crystal & symmetry & method & result \\
\hline
Sc2Ru5MgC2 & P4/mbm & ML-r2SCAN meta-GGA & volume 13.4 Å³ per atom \\
trigonal Ni6GePd2 & P-3m1 & ML-r2SCAN meta-GGA & reflectance (650 nm) 67.0 % \\
tetragonal Ir9Al6Y25 & P4/ncc & ML-r2SCAN meta-GGA & volume 24.9 Å³ per atom \\
Ge2InCr3S8 & R-3m & ML-r2SCAN and HSE06 & electronic polarisability 49.7 Å³ per formula unit \\